{"formula": "BaAgF4", "sg": "I4/mcm", "xc": "ML-HSE", "predicted least direct gap [eV]": 3.29}
{"formula": "ScAl4N5", "sg": "Cmc2_1", "xc": "ML-r²SCAN", "predicted least direct gap [eV]": 4.04}
{"formula": "CsLu3ZnGa3F22", "sg": "P-1", "xc": "ML-HSE", "predicted least direct gap [eV]": 1.49}
{"formula": "Ba3AuI5", "sg": "P-6m2", "xc": "ML-r²SCAN+rVV10", "predicted least direct gap [eV]": 2.53}